Surrogate-model predictions for real and hypothetical materials (not calculations)

We ran ML-r2SCAN+rVV10 on orthorhombic CsRb2Y15Te42 (cesium rubidium yttrium telluride) [Pna2_1, No. 33] and found that its formation energy is -1.2 eV/atom.

We ran ML-r2SCAN+rVV10 on Na3GaO3 [R-3] and found that its formation energy is -1.8 eV/atom.

When orthorhombic Ti5MoFe6 intermetallic [Immm, No. 71] is calculated with ML-DFT-r2SCAN, the formation energy is -0.1 eV/atom.

We ran ML-r2SCAN+U on K3NiNp2O9 [P3m1] and found that its formation energy is -2.4 eV/atom.

When trigonal Ba3Pd4Zn2In2 intermetallic [P-3m1, No. 164] is calculated with ML-DFT-r2SCAN, the formation energy is -0.6 eV/atom.

When Rb2TiI6 [Fm-3m] is calculated with ML-r2SCAN+rVV10, the formation energy is -1.3 eV/atom.

We ran ML-r2SCAN+rVV10 on trigonal Mg18Ir10Pd2PtRh5 [P-3m1, No. 164] and found that its formation energy is -0.5 eV/atom.

We ran ML-DFT-r2SCAN on trigonal Mn2Hf3S6 (manganese hafnium sulfide) [P-3m1, No. 164] and found that its formation energy is -1.5 eV/atom.